Machine-learning estimates, not calculations

## La (111) [Fm-3m] on a PtSb (10-10) [P63/mmc] substrate
surrogate r²SCAN+rVV10 results
work of separation: 2.79 J/m²

## 4H SiC(10-10) on Pmn21 Cu2ZnSiS4(110)
surrogate r²SCAN+rVV10 results
work of separation: 1.71 J/m²

## Pm-3m MgAu(110) on Pm-3m ZrRu(100)
surrogate r²SCAN+rVV10 results
work of separation: 3 J/m²

## Zr3Ge (100) [P42/n] on a Si (100) [Fd-3m] substrate
surrogate r²SCAN+rVV10 results
remark: this method failed a lab check: work of separation
work of separation: 3.56 J/m²

## Hf3Si2 (100) [P4/mbm] on a TaC (100) [Fm-3m] substrate
surrogate r²SCAN+rVV10 results
work of separation: 2.83 J/m²

## Fm-3m CoSi2(110) on Pna21 CdP2(100)
surrogate r²SCAN+rVV10 results
remark: this method failed a lab check: work of separation
work of separation: 1.39 J/m²

## BiInO3 (110) [Pna21] on a GaAs (100) [F-43m] substrate
surrogate r²SCAN+rVV10 results
work of separation: 0.93 J/m²

## C2/m Sr2Ru3O10(100) on P21/c MoO2(010)
surrogate r²SCAN+rVV10 results
work of separation: 0.57 J/m²

## P6422 TaSi2(0001) on P4/nmm LaCuOS(102)
surrogate r²SCAN+rVV10 results
remark: this method failed a lab check: work of separation
work of separation: 1.68 J/m²

## Ta2Se (001) [P4/nmm] on a LaNi2 (100) [Fd-3m] substrate
surrogate r²SCAN+rVV10 results
work of separation: 1.28 J/m²

## TaSe3 (10-1) [P21/m] on a Cs2SnCl6 (111) [Fm-3m] substrate
surrogate r²SCAN+rVV10 results
remark: this method failed a lab check: work of separation
work of separation: 0.21 J/m²

## CuI (11-20) [P63mc] on a ZnP2 (001) [P43212] substrate
surrogate r²SCAN+rVV10 results
work of separation: 0.81 J/m²

## SnS (100) [Pnma] on a ZnF2 (110) [P42/mnm] substrate
surrogate r²SCAN+rVV10 results
work of separation: 0.43 J/m²

## bismite-structured Bi2O3 (010) covered by Pd (001)
surrogate r²SCAN+rVV10 results
remark: this method failed a lab check: a work of adhesion's change between two substrates
work of separation: 1.11 J/m²

## Rh (111) [Fm-3m] on a Ta2C (0001) [P-3m1] substrate
surrogate r²SCAN+rVV10 results
work of separation: 6.32 J/m²

## P63/mmc AuSn(10-11) on I4/mmm Rb2HgO2(001)
surrogate r²SCAN+rVV10 results
remark: this method failed a lab check: work of separation
work of separation: 0.45 J/m²